Estimates for ideal, clean interfaces

1. manganese aluminum (001) [P4/mmm] on top of dicobalt boride (101) [I4/mcm]: ML-r²SCAN+rVV10 work of separation 4.37 J/m^2
2. aluminum (111) [Fm-3m] on top of magnesium titanate (0001) [R-3]: ML-r²SCAN+rVV10 (remark: this method failed a lab check: work of separation) work of separation 1.35 J/m^2
3. boron nitride (110) [F-43m] on top of zinc sulfide (10-10) [P6<sub>3</sub>mc] [4H polytype]: ML-r²SCAN+rVV10 work of separation 0.54 J/m^2
4. I4/m Ti5Te4(110) on Pm-3m ScPt3(100): ML-r²SCAN+rVV10 work of separation 2.33 J/m^2
5. F-43m CdTe(100) on P21/c Ba3P14(010): ML-r²SCAN+rVV10 work of separation 0.61 J/m^2
6. iridium monosilicide (011) [Pnma] on top of YCu<sub>5</sub> (0001) [P6/mmm]: ML-r²SCAN+rVV10 work of separation 3.39 J/m^2
7. magnesium ditelluride (100) [Pa-3] on top of cadmium oxide (100) [Fm-3m]: ML-r²SCAN+rVV10 work of separation 0.43 J/m^2
8. vanadium diboride (10-11) [P6/mmm] on top of calcium bromide (100) [Pnnm]: ML-r²SCAN+rVV10 (remark: this method failed a lab check: work of separation) work of separation 0.35 J/m^2
9. Cu<sub>3</sub>Al (100) [Pmmn] on top of nickel monosilicide (011) [Pnma]: ML-r²SCAN+rVV10 work of separation 2.83 J/m^2
10. cerium (111)/hafnium nitride (110) (rock salt type) stack: ML-r²SCAN+rVV10 (remark: this method has passed no lab check, and failed one on pairs that react) work of separation 3.53 J/m^2
11. tin dioxide (110) [P4<sub>2</sub>/mnm] on top of digallium pentatelluride (100) [I4/m]: ML-r²SCAN+rVV10 work of separation 0.52 J/m^2
12. Im-3m Li(111) on P63/mmc Tc(0001): ML-r²SCAN+rVV10 work of separation 2.2 J/m^2
13. TiGa<sub>3</sub> (101) [I4/mmm] on top of lanthanum (111) [Fm-3m]: ML-r²SCAN+rVV10 work of separation 2.78 J/m^2
14. copper germanide (001) [Pmmn] on top of gallium oxide (0001) [R-3c]: ML-r²SCAN+rVV10 (remark: this method failed a lab check: work of separation) work of separation 1.34 J/m^2
15. Ta<sub>2</sub>Ni (211) [I4/mcm] on top of Ag<sub>2</sub>BaGeS<sub>4</sub> (110) [I-42m]: ML-r²SCAN+rVV10 (remark: this method failed a lab check: work of separation) work of separation 2.44 J/m^2
16. Hf<sub>3</sub>Al<sub>3</sub>C<sub>5</sub> (0001) [P6<sub>3</sub>/mmc] on top of cadmium selenide (0001)B [P6<sub>3</sub>mc]: ML-r²SCAN+rVV10 (remark: this method failed a lab check: work of separation) work of separation 1.98 J/m^2